Estimates, from a fitted model

# ML-estimated average volume per atom [Å³ per atom]; ML-estimated formation enthalpy [eV atom⁻¹]; ML-estimated bulk modulus [gigapascals]
DyMnSSb 24.1 -1.24 54
SiB$_{5.8}$P$_{0.2}$ 9.71 -0.07 150
ErMg$_{2}$O$_{6}$V 11.62 -3.12 120
Cl2CoS4ScYb3 21.6 -2.08 54
P$_{2}$H$_{4}$C$_{16}$S$_{2}$F$_{6}$ 12.77 -0.30 11
Pd$_{2}$Y 18.25 -0.85 130
K$_{2}$Mo$_{2}$O$_{8}$Pb 16.49 -2.02 37
Co$_{0.33}$Mn$_{0.67}$Fe$_{2}$O$_{4}$ 10.75 -1.76 170